Surrogate-model predictions

* Pm3̄n V₃Sb (110) grown on P4̄2₁c Pd₄S (001): estimated r2SCAN+rVV10 interfacial work of separation 5.4 J m⁻²